Estimates for ideal, clean interfaces

compound, theory, work of separation [J/m²]
FePt (101) grown on LaCd (100), ML-r2SCAN+rVV10, 3.33
HoHg (111) grown on LaB6 (111), ML-r2SCAN+rVV10, 2.06